# Predictions of a model fitted to DFT for possibly hypothetical materials

Compound; Space group; Functional; Electron effective mass [m_0]
Zn3(BO3)2; C2/c; ML-DFT-r2SCAN; 0.46
KHSi₂O₅; #62; ML-DFT-r2SCAN; 0.52
Ta₂SiTe₄O₁₆; #3; ML-DFT-r2SCAN; 1.62
Zn13In4Te3S16; Cc; ML-HSE06 with spin-orbit coupling where it matters, over all directions; 0.211
RbGaV2O7; P-1; ML-DFT-r2SCAN; 7.8
Cs₂Sr(OsO₃)₂; #166; ML-DFT-r2SCAN; 8.3
C10H6Cl2O6Ru2; P21/m; ML-r2SCAN+rVV10; 4.6
CrSi₁₁Ge₇O₃₂; #2; ML-r2SCAN+U; 4.5
Sr3SnSe3S; R3m; ML-DFT-r2SCAN; 0.28
Te₁₄H₁₂CdN₄O₅S₂; #15; ML-r2SCAN+rVV10; 0.70
Al₂TeSe₂; #109; ML-DFT-r2SCAN; 0.47
Li₆Zn₂Hg₃Br₁₆; #227; ML-r2SCAN+rVV10; 0.35
ZnHAsO4·H2O; P-1; ML-r2SCAN+rVV10; 0.45
K3Li4Np3ICl18; C2/c; ML-r2SCAN+rVV10; 28
Lu(OH)₃; #148; ML-DFT-r2SCAN; 0.47
Cs₆Th₃CoI₄Br₁₆; #2; ML-r2SCAN+rVV10; 35
Al₅Ga₅Sb₈As₂; #3; ML-r2SCAN+rVV10; 0.176
NH₄ScF₄; #135; ML-r2SCAN+U+rVV10; 5.3
Cs₄CeO₄; #12; ML-DFT-r2SCAN; 12.6
N₁₈H₁₄S; #1; ML-r2SCAN+rVV10; 7.4
YHICl; #160; ML-r2SCAN+rVV10; 1.43
K₃Sc₃SnS₈; #166; ML-DFT-r2SCAN; 0.45
C₁₈H₁₀BF₂N₃; #2; ML-r2SCAN+rVV10; 3.8
Sn₂O(N₄O₄)·H₂O; #12; ML-r2SCAN+rVV10; 3.1